Estimates, from a fitted model

# ML-estimated fundamental gap [eV]; ML-estimated Debye temperature [K]; ML-estimated volume per atom [Å³]
CdGaAsSe 1.36 250 25.1
V0.799I0.141O 0.64 440 11.96
Sm0.27Fe2.73O4 1.50 520 10.70
Ag4.94Na0.06Pb2O6 1.18 190 15.15
RbNa3Se2 2.57 230 28.5
In0.64Ga0.36As 0.64 270 25.9
Cd0.99Ni0.01S 2.47 210 24.9
SnHg7P4H6 0.99 160 18.44